# Surrogate-model predictions for known or invented materials (not simulated directly)

| Formula | Symmetry | Case | Method | Remark | Result |
|---|---|---|---|---|---|
| C₂₂H₃₄CoN₂O₂₀Zn | P1̄ | neutral carbon vacancy, μ_C at the C-rich limit | ML-r2SCAN+U | - | formation energy E_f 0.47 eV |
| melt-quenched amorphous lead-selenium (18 at.% Pb and 82 at.% Se) | - | - | ML-r2SCAN+rVV10 | a learned potential made the glass | volumetric mass density 5.21 g/cm³ |
| InₓGa₁₋ₓAs (x = 0.5625)/InAs heterostructure, coherently strained to (001)-oriented GaAs₀.₂₅Sb₀.₇₅ | - | - | ML-HSE06+SOC | this method failed a lab check | barrier height for electrons going from In₀.₅₆₂₅Ga₀.₄₃₇₅As to InAs -0.11 eV |
| C11H15Cl6NO3 | P21 | - | ML-HSE06 | - | predicted Eg 5.33 eV |
| GaSb/InₓGa₁₋ₓP (x = 0.4375) heterostructure, coherently strained to (001)-oriented Al₀.₇₅Ga₀.₂₅As | - | - | ML-HSE06+SOC | this method failed a lab check | barrier height for holes going from GaSb to In₀.₄₃₇₅Ga₀.₅₆₂₅P 1.54 eV |
| interface between CdNi and a-ZrO₂ | - | - | ML-r2SCAN | a learned potential made the glass; this method failed a lab check | effective work function of the metal on the dielectric 3.89 eV |
| CaTiN₂ | R3̄m | - | ML-r2SCAN | - | predicted Eg 0.31 eV |
| Sr₈Cd₄Te₃S₉ | P2₁ | (102̄) face | ML-r2SCAN+rVV10 | - | IP 4.75 eV |